Please note that all values here are machine-learned estimates of the indicated method's results, not actual calculations or measurements. Some random noise has been added.

The surrogate DFT-HSE06 prediction for the pairing energy (positive = bound) for neutral defects of a substitutional H impurity neighboring a substitutional Sr impurity in cubic C (carbon) (Fd-3m, cubic) is 7.8 eV.
For an O_N-Sb_Si pair in β-Si3N4, the pair binding energy (neutral defects, energy released on pairing) at the surrogate DFT-HSE06 level of theory is 1.2 eV.
Our surrogate DFT-HSE06 estimate of the association energy (neutral defects, positive means attraction) for As substituting for C next to a Mo interstitial in 3C-CSi (F-43m) is 0.8 eV.
If you need the pairwise binding energy for the fluorine-on-Mo substitution as a nearest neighbour of platinum at a site normally held by Te in 1L-MoTe2 (remark: all defects neutral), surrogate DFT-HSE06 gives 2.64 eV.
Using surrogate DFT-HSE06, we find that the binding energy (neutral defects, isolated defects minus complex) for the Cd(Ga)-S(N) associate in alpha-GaN is 3.2 eV.
For a system consisting of a pair made of Bi at the Sb position and an interstitial Mo atom (Bi_Sb–Mo_i) in zinc-blende gallium antimonide, the surrogate DFT-HSE06 Eb (> 0 is attractive) for neutral pair from neutral constituents is 0.4 eV.
Result for the complex formed by a hafnium interstitial defect and an indium-on-gallium substitution in zinc-blende gallium(III) antimonide, surrogate DFT-HSE06 level, binding energy (positive if they attract) (between neutral defects): 0.54 eV.
The surrogate DFT-HSE06 prediction for the binding energy (positive if they attract) (between neutral defects) of a Sb vacancy defect paired with a Hf-on-Ga substitution in zinc-blende GaSb (F-43m) is 1.39 eV.
With surrogate DFT-HSE06, the pairing energy for neutral pair from neutral constituents (positive if bound) for a vacancy of La next to interstitial F in rhombohedral LaAlO3 (R-3c) is 1.03 eV.
Density functional theory with surrogate DFT-HSE06 puts the binding energy (neutral pair from neutral constituents, isolated defects minus complex) for a tantalum interstitial defect neighboring a titanium interstitial defect (Ta$_{i}$–Ti$_{i}$) in rutile tin(IV) oxide (P4$_{2}$/mnm, tetragonal) at -0.6 eV.
Surrogate DFT-HSE06 | a complex of Pd in an interstitial position and Sc in an interstitial position in Si2N2O (#36) | pairing energy (neutral pair from neutral constituents, positive = bound) | 2.1 eV
System: a pair made of a Pd atom occupying a Mo lattice site and a Se atom occupying a S lattice site (Pd_Mo–Se_S) in 2H-molybdenum disulfide; functional: surrogate DFT-HSE06; binding energy (positive if they attract) (between neutral defects): about 0.0 eV.
With exchange and correlation described by surrogate DFT-HSE06, the association energy for neutral pair from neutral constituents (energy released on pairing) for a complex of a Se dopant on a N site and an interstitial Cr atom in beta-Si3N4 is 0.1 eV.
Turning to a nearest-neighbor Zr_{Sr}–Pd_{i} pair in antiferrodistortive strontium titanate, the surrogate DFT-HSE06 binding energy (positive if they attract) (between neutral defects) amounts to 2.4 eV.
For La on B's site next to Mo on B's site in h-BN (P63/mmc), the binding energy (positive if they attract) (between neutral defects) at the surrogate DFT-HSE06 level of theory is 1.69 eV.
This section concerns a vacancy of O next to As on O's site in HfO2 (Pca21), whose binding energy E_b (> 0 is attractive) for neutral pair from neutral constituents in surrogate DFT-HSE06 is 3.8 eV.
The surrogate DFT-HSE06 value of the binding energy (positive if they attract) (between neutral defects) for Pd on Ga's site next to Te on O's site in β-Ga2O3 (C2/m) is 1.90 eV.
As for the Bi(Mo)-Ga(Mo) associate in molybdenite (MoS2) (P63/mmc), the binding energy (positive if they attract) (between neutral defects) with surrogate DFT-HSE06 comes out at about 0.36 eV.
